# ML estimates for materials that may not exist

We ran ML-r²SCAN on the (Sn_Zn + Zn_Sn) defect complex in Sn₂ZnIr₅B₂ (P4/mbm) (charge: 0) and found that its site-exchange energy for two neighboring atoms is 0.52 eV.

When Ho incorporated on the Cu sublattice in Cu2B2SeS3 (C2) (Δμ at the growth limit of lowest defect ΔH_f) is calculated with ML-r2SCAN with HSE06 band edges (remark: further charges may be stable), the formation energy ΔE_f with the Fermi level at the center of the bandgap is 4.92 eV.

When bilayer NbFeTe4 is calculated with ML-r2SCAN+rVV10 (remark: this method failed a lab check), the work of separation W_sep is 0.365 J m-2.

We ran ML-r²SCAN on V_N (q = 0) in PdSn₄N₅ (R3̄m) (N-rich) and found that its defect formation enthalpy ΔH_f is -0.22 eV.

When the (0001) surface of MgIn2S4 (R-3m) (from the bulk band edges) is calculated with ML-HSE06, the valence band maximum below the vacuum level is 6.04 eV.

We ran ML-r2SCAN+rVV10 on monolayer ZrS3 on Cd(0001) and found that its W_ad (unrelaxed) is 0.46 J m-2.

We ran ML-r2SCAN+rVV10 with HSE06 band edges on the Ta (110)/1L-BiOI junction (remark: this method failed a lab check) and found that its n-SBH is -0.63 eV.

When Br_O in BaGeSi₃O₉ (P6̄c2) is calculated with ML-HSE06 (remark: further charges may be stable), the (-/0) defect level above the top of the valence band is 4.65 eV.